Estimates for ideal, clean interfaces

According to ML-predicted r²SCAN+rVV10, an orthorhombic KCuO2(010)/trigonal MgO2H2(0001) junction has a work of separation (WoS) of 0.45 J/m². According to ML-predicted r²SCAN+rVV10, a tetragonal FePt(100)/orthorhombic SrNbO3(010) junction has a work of separation (WoS) of 3.48 J/m². At the ML-predicted r²SCAN+rVV10 level, a cubic NdCd(110)/tetragonal AgInSe2(101) junction (remark: this method failed a lab check: work of separation) shows a work of separation (WoS) of 1.62 J/m². At the ML-predicted r²SCAN+rVV10 level, Pm-3m LuPd(110) on Fm-3m BaTe(100) (remark: this method failed a lab check: work of separation) shows a work of separation (WoS) of 1.1 J/m². At the ML-predicted r²SCAN+rVV10 level, an orthorhombic Ba2PdF6(100)/tetragonal AgLaOS(001) junction shows a work of separation (WoS) of 0.58 J/m². According to ML-predicted r²SCAN+rVV10, a cubic Nb3Au(100)/cubic HfRu(100) junction has a work of separation (WoS) of 5.01 J/m². According to ML-predicted r²SCAN+rVV10, an orthorhombic LiB3O5(100)/cubic GaSb(110) junction has a work of separation (WoS) of 0.48 J/m². At the ML-predicted r²SCAN+rVV10 level, a tetragonal Ba2HfS4(001)/cubic BaO(100) junction shows a work of separation (WoS) of 0.47 J/m². At the ML-predicted r²SCAN+rVV10 level, the PbF2(111)/Fe(110) interface (remark: this method failed a lab check: a work of adhesion's change between two substrates) shows an interfacial cleavage energy of 1.17 J/m². According to ML-predicted r²SCAN+rVV10, F-43m NiMnSb(110) on P-3m1 PtSe2(0001) has a work of separation (WoS) of 0.91 J/m². According to ML-predicted r²SCAN+rVV10, P4/nmm ZrS(001) on Fm-3m Co2MnSn(100) has a work of separation (WoS) of 2.36 J/m². According to ML-predicted r²SCAN+rVV10, an orthorhombic Pb2OClF(010)/tetragonal SrS2(112) junction has a work of separation (WoS) of 0.61 J/m². According to ML-predicted r²SCAN+rVV10, a hexagonal Zn(0001)/orthorhombic Ti3B4(001) junction has a work of separation (WoS) of 2.88 J/m². At the ML-predicted r²SCAN+rVV10 level, P63/mmc Co(10-10) on Fm-3m Al(100) shows a work of separation (WoS) of 3.67 J/m². According to ML-predicted r²SCAN+rVV10, a tetragonal Sn(110)/tetragonal CdSnP2(101) junction (remark: this method failed a lab check: work of separation) has a work of separation (WoS) of 0.97 J/m². According to ML-predicted r²SCAN+rVV10, a hexagonal Er(10-10)/cubic Ac(111) junction has a work of separation (WoS) of 1.81 J/m². At the ML-predicted r²SCAN+rVV10 level, a monoclinic TaAs2(10-1)/cubic Li2S(111) junction (remark: this method failed a lab check: work of separation) shows a work of separation (WoS) of 0.37 J/m². At the ML-predicted r²SCAN+rVV10 level, an orthorhombic TaNi3(100)/monoclinic AlWO4(20-1) junction (remark: this method failed a lab check: work of separation) shows a work of separation (WoS) of 1.42 J/m². At the ML-predicted r²SCAN+rVV10 level, P42/mnm IrO2(110) on P4/mmm NbIr(101) shows a work of separation (WoS) of 3.81 J/m². At the ML-predicted r²SCAN+rVV10 level, a cubic LiGa(100)/rhombohedral MoB2(10-14) junction shows a work of separation (WoS) of 2.24 J/m². According to ML-predicted r²SCAN+rVV10, a rhombohedral BaNiF6(10-10)/orthorhombic CaSO4(010) junction has a work of separation (WoS) of 0.56 J/m². At the ML-predicted r²SCAN+rVV10 level, a hexagonal LiPd(0001)/hexagonal NbB2(0001) junction shows a work of separation (WoS) of 4.14 J/m². According to ML-predicted r²SCAN+rVV10, a cubic SrCl2(111)/rhombohedral RbLaS2(0001) junction has a work of separation (WoS) of 0.14 J/m². According to ML-predicted r²SCAN+rVV10, a hexagonal ScTe(10-10)/orthorhombic YSi(001) junction has a work of separation (WoS) of 0.72 J/m².